Estimated by a model fitted to DFT

cubic CuI(100) with a pyrite CuS₂(100) overlayer by ML-estimated r2SCAN+rVV10 (remark: this method failed a lab check: work of separation) -> ideal work of separation 0.59 J/m^2
Fm-3m Pb(111) on R-3m Sr2NI(0001) by ML-estimated r2SCAN+rVV10 (remark: this method failed a lab check: work of separation) -> ideal work of separation 0.23 J/m^2
Fm-3m VH2(111) on Cmcm Ca3VN3(010) by ML-estimated r2SCAN+rVV10 (remark: this method failed a lab check: work of separation) -> ideal work of separation 0.97 J/m^2
orthorhombic PdGe(111) with a cubic ScAl₃(110) overlayer by ML-estimated r2SCAN+rVV10 -> ideal work of separation 2.79 J/m^2